None of the values below was calculated or measured; each is a machine-learned estimate of what the named method would yield. Some random noise has been added.

We report the ML-DFT-HSE06 E$_b$ for neutral pair from neutral constituents (energy cost of separating the pair) for the Ni-C pair (Ni$_\text{Si}$–C$_\text{Si}$) in Si as 0.1 eV.
At the ML-DFT-r2SCAN level, the energy of segregation (dopant at the optimal interface site minus dopant in the semiconductor) for a single Mn interstitial at an interface site in the Gd5Si3 (relaxed from COD 1533596)/Si (111) stack (remark: an idealized interface) is about -2.32 eV.
Note on WSi2 (MoSi2 type) on Ge (001) with an interstitial Mn atom at the interface (remark: an idealized interface): interfacial dopant segregation energy with ML-DFT-r2SCAN is -2.1 eV.
The ML-DFT-HSE06 prediction for the E_bind for neutral defects (positive = bound) of the platinum–arsenic complex (Pt_i–As_Ce) in ceria (CeO2) is 3.54 eV.
The value we adopt for the ML-r2SCAN+rVV10 relaxed interfacial work of separation of an overlayer of Ag (111) on IrO2 (100) with N impurities at 1.4e15 cm⁻² at the buried interface (remark: this method has passed no lab check, and failed one on pairs that react) is about 0.53 J/m2.
Turning to the Bi–Li complex (Bi_Ti–Li_i) in rutile TiO2 (P42/mnm), the ML-DFT-HSE06 binding energy (positive if they attract) (between neutral defects) amounts to 0.5 eV.
